Machine-learning estimates, not calculations

crystal, theory, remark, work of separation [J/m2]
P6/mmm TiB2(10-11) on I41/amd BaCu2O2(101), ML-estimated r2SCAN+rVV10, this method failed a lab check: work of separation, 1.29